Estimated by a model fitted to DFT

ML-predicted DFT-HSE06 gives the (La_Hf–Te_O) defect complex in monoclinic HfO2 [P21/c] a pairing energy for (La_Hf-Te_O)⁺⁵ from La_Hf⁻¹ + Te_O⁺⁶ (positive means attraction) of 1.86 eV.